Please note that all values here are machine-learned estimates of the indicated method's results, not actual calculations or measurements. Some random noise has been added.

The value we adopt for the surrogate r2SCAN best-site segregation energy of Te on a host lattice site at the boundary between Ge(001) and a film of Zr2Si (remark: an idealized interface) is -2.6 eV.
Method: surrogate r2SCAN; property: best-site segregation energy; structure: the RhIn/Si(001) heterointerface hosting the Li interstitial (remark: an idealized interface); value: about -1.0 eV.
Our surrogate r2SCAN estimate of the segregation energy (energy change on moving the dopant from inside the semiconductor to its most stable interface site) for Co at an interstitial site located at the Si(001)/RhGe boundary (remark: an idealized interface) is -2.1 eV.
The value we adopt for the surrogate r2SCAN solute segregation energy (energy with the dopant at its preferred interface site less that with it in the semiconductor) of the Nb2AlC/Ge(110) heterointerface hosting substitutional Se (remark: an idealized interface) is about -2.59 eV.
Modelling B substituting for Si at the junction of Mg and SiGe(110) (remark: an idealized interface) with surrogate r2SCAN, one finds that the interface segregation energy is -0.2 eV.
